Within ML-r2SCAN, ZrHf on amorphous SiO2 (remark: a learned potential made the glass; this method failed a lab check) is found to have an effective work function of 3.69 eV.

Within ML-r2SCAN, an OsW/a-ZrO2 gate stack (remark: a learned potential made the glass; this method failed a lab check) is found to have an effective work function of 4.24 eV.

crystalline NiW on amorphous HfSiO4 was studied in ML-r2SCAN (remark: a learned potential made the glass; this method failed a lab check), where its effective work function equals 4.46 eV.

a Co3V/a-HfO2 gate stack was studied in ML-r2SCAN (remark: a learned potential made the glass; this method failed a lab check), where its effective work function equals 4.18 eV.

Within ML-r2SCAN, a largely disordered LuV/a-Al2O3 gate stack (remark: a learned potential made the glass; this method failed a lab check) is found to have an effective work function of 3.25 eV.

Within ML-r2SCAN, a crystalline Nb3Ir/a-Al2O3 gate stack (remark: a learned potential made the glass; this method failed a lab check) is found to have an effective work function of 4.14 eV.

a largely disordered Ni3Zr/a-ZrO2 gate stack was studied in ML-r2SCAN (remark: a learned potential made the glass; this method failed a lab check), where its effective work function equals 3.81 eV.

a Ti/a-ZrO2 gate stack was studied in ML-r2SCAN (remark: a learned potential made the glass; this method failed a lab check), where its effective work function equals 3.73 eV.